Estimates, from a fitted model

# ML-estimated C11 [GPa]
Rb1.01Fe1.66Ti6.99O16 is 260
CdSe4SFe3 is 58
NdTa0.35Ti0.65O3 is 270
HfSn0.95Si0.05 is 190
MgP2 [P41212] is 75
CuGe is 150
Cu0.9Pd0.1 is 190
Ag3SeH is 80